C₂Mo₂V [Fmmm]; ML-r2SCAN; interband ε_2 at 0.75 eV 48
Ga₅La₅Mg₃Te₂₀Zn₂ [P-4]; ML-r2SCAN+rVV10; E-modulus 54 GPa